Neural-network predictions for possibly hypothetical materials (not calculations)

ML tin disulfide/HfSiS by ML-r²SCAN+rVV10 with HSE06 band edges (remark: this method failed a lab check) -> n-type barrier height 0.25 eV
VTaZr in Imma by ML-DFT-r2SCAN -> E_form 0.08 eV atom⁻¹
amorphous Ta97Si3 oxide by ML-r²SCAN+rVV10 (remark: a learned potential made the glass) -> E-modulus 91 GPa
Cr4ZnCuS8 in F-43m by ML-DFT-HSE06 -> predicted VBM–CBM gap 0.00 eV
BaFe2Te4O12 in P-1 by ML-r²SCANh -> high-frequency dielectric constant 4.18
amorphous Fe–Co–B (44 at.% Fe, 19 at.% Co and 37 at.% B) by ML-DFT-r2SCAN (remark: a learned potential made the glass; the modulus is about 15% above a fully relaxed glass's) -> E-modulus 219 GPa
interface between AuPd and amorphous hafnium oxide by ML-DFT-r2SCAN (remark: a learned potential made the glass; this method failed a lab check) -> metal gate effective work function 5.02 eV
ZnSnO3 in R-3, interstitial Zn by ML-r²SCAN with HSE06 band edges (remark: further charges may be stable) -> (1+/0) thermodynamic transition level above the valence band edge 3.32 eV